* Ce3NiS6 (Cmc21): ML-r2SCAN meta-GGA maximum ρλ over the transport axes 253 ×10⁻¹⁶ Ω m²